Estimated by a model fitted to DFT

formula & space group & system & functional & migration barrier [eV] \\
\hline
GeO2 & P3121 & C migration by the interstitial mechanism, α-quartz, charge 0 & estimated HSE & 2.17 \\
tetragonal O₂Zr & - & diffusion of the Ba_Zr-V_Zr complex, q=-6 & ML-predicted HSE & 3.11 \\
hexagonal BN & - & ruthenium interstitial migration, q=+2 & estimated HSE & 0.82 \\
MgO & - & diffusion of the Cl_O-V_O complex, q=+1 & ML-r²SCAN & 4.77 \\
ZnO & P63mc & Sr migration by the vacancy mechanism, wurtzite, on Zn's site, paired with a vacancy of Zn, charge -2 & ML-HSE & 1.44 \\
orthorhombic N₂OSi₂ & - & phosphorus interstitial migration, q=+3 & estimated HSE & 1.48 \\
InP & - & chromium interstitial migration, q=+3 & estimated r²SCAN & 1.49 \\
3C-CSi & - & rhenium interstitial migration, q=+2 & ML-estimated HSE & 2.17 \\
rutile O₂Sn & - & zirconium interstitial migration, q=+2 & surrogate HSE & 1.42 \\
zinc blende SZn & - & rhenium interstitial migration, q=+1 & ML-predicted r²SCAN & 1.21 \\
corundum Al₂O₃ & - & manganese interstitial migration, q=+2 & ML-estimated r²SCAN & 3.21 \\
BeO & P63mc & vanadium migration by the interstitial mechanism, wurtzite, charge +1 & estimated r²SCAN & 1.62 \\
bixbyite O₃Y₂ & - & phosphorus interstitial migration, q=+1 & surrogate HSE & 1.65 \\
TeZn & - & beryllium interstitial migration, q=+2 & estimated HSE & 0.6 \\
rhombohedral FOY & - & antimony interstitial migration, q=+1 & estimated HSE & 1.41 \\
rhombohedral LiO₃Ta & - & antimony interstitial migration, q=+5 & estimated r²SCAN & 3.61 \\